Approximate values from a learned model for known or invented materials (not calculations).

With ML-r²SCAN+rVV10, we obtain for monolayer GaTe contacted by Ni (111) a unrelaxed work of separation of 1.1 J/m². With ML-r²SCAN+rVV10, we obtain for monolayer WSSe (Se side down) contacted by Sb (0001) a unrelaxed work of separation of 0.2 J/m². Calculations on monolayer phosphorene contacted by Cu (110) with ML-r²SCAN+rVV10 yield a unrelaxed work of separation of 1.7 J/m². With ML-r²SCAN+rVV10, we obtain for monolayer BiOCl contacted by Re (10$\bar{1}$0) a unrelaxed work of separation of 0.6 J/m². Calculations on monolayer ZrNCl contacted by Rh (111) with ML-r²SCAN+rVV10 yield a unrelaxed work of separation of 0.5 J/m². With ML-r²SCAN+rVV10, we obtain for monolayer ZrS$_{3}$ contacted by Ir (100) a unrelaxed work of separation of 3.2 J/m². Calculations on monolayer h-BN on Hf(10-10) with ML-r²SCAN+rVV10 yield a unrelaxed work of separation of 1.3 J/m². Calculations on monolayer MoTe$_{2}$ contacted by Bi (01$\bar{1}$2) with ML-r²SCAN+rVV10 yield a unrelaxed work of separation of 0.4 J/m². Calculations on monolayer ZrS$_{3}$ contacted by Au (110) with ML-r²SCAN+rVV10 yield a unrelaxed work of separation of 0.7 J/m². Calculations on monolayer TiS$_{3}$ contacted by Ti$_{3}$C$_{2}$Cl$_{2}$ with ML-r²SCAN+rVV10 yield a unrelaxed work of separation of 0.3 J/m². Calculations on monolayer GeS contacted by VTe$_{2}$ with ML-r²SCAN+rVV10 yield a unrelaxed work of separation of 0.3 J/m². Calculations on monolayer Bi$_{2}$Se$_{3}$ contacted by Ga (010) with ML-r²SCAN+rVV10 yield a unrelaxed work of separation of 1.0 J/m². Calculations on monolayer MoSSe (S side down) contacted by TiS$_{2}$ with ML-r²SCAN+rVV10 yield a unrelaxed work of separation of 0.3 J/m². Calculations on monolayer GaSe on NiTe2 with ML-r²SCAN+rVV10 yield a unrelaxed work of separation of 0.3 J/m². With ML-r²SCAN+rVV10, we obtain for monolayer PdS$_{2}$ contacted by Ga (010) a unrelaxed work of separation of 1.3 J/m². Calculations on monolayer MoTe$_{2}$ contacted by NiAl (110) with ML-r²SCAN+rVV10 yield a unrelaxed work of separation of 0.8 J/m². Calculations on monolayer PtSe$_{2}$ contacted by TiN (100) with ML-r²SCAN+rVV10 yield a unrelaxed work of separation of 1.0 J/m². Calculations on monolayer WSSe (Se side down) on RuAl(110) with ML-r²SCAN+rVV10 yield a unrelaxed work of separation of 1.1 J/m². With ML-r²SCAN+rVV10, we obtain for monolayer WSSe (S side down) on graphite a unrelaxed work of separation of 0.3 J/m². Calculations on monolayer TiS$_{3}$ contacted by WSi$_{2}$ (110) with ML-r²SCAN+rVV10 yield a unrelaxed work of separation of 1.9 J/m². Calculations on monolayer BiOCl contacted by HfSiS with ML-r²SCAN+rVV10 yield a unrelaxed work of separation of 0.2 J/m². Calculations on monolayer phosphorene contacted by RhTe$_{2}$ with ML-r²SCAN+rVV10 yield a unrelaxed work of separation of 0.3 J/m². Calculations on monolayer MoSSe (S side down) contacted by In (001) with ML-r²SCAN+rVV10 yield a unrelaxed work of separation of 0.5 J/m². Calculations on monolayer WSi$_{2}$N$_{4}$ contacted by ZrSiSe with ML-r²SCAN+rVV10 yield a unrelaxed work of separation of 0.3 J/m².